Machine-learning estimates, not calculations

Si-I, first-neighbour pair formed by Ag substituting for Si and Zn on the Si sublattice; ML-estimated HSE06; equilibrium binding energy at the valence band's top 1.72 eV
wurtzite AlN, Ga_Al substitution next to a H atom at an interstitial site; surrogate HSE06 (remark: shallow levels aren't counted); transition level above valence band (+1/-1) 3.28 eV
polar orthorhombic HfO2, H interstitial beside a Mo atom occupying a Hf site; ML-HSE06; neutral binding energy 1.41 eV
monoclinic ZrO2, Ga on O's site next to La on Zr's site; surrogate HSE06; binding energy (positive if they attract) (Ga_O(+5) + La_Zr(-1) → Ga_O–La_Zr(+4)) 1.49 eV
4H-SiC (space group P63mc), S_C substitutional defect immediately neighbouring a single Cr atom replacing Si; ML-estimated HSE06 (remark: shallow levels aren't counted); transition level above valence band (+2/+1) 1.24 eV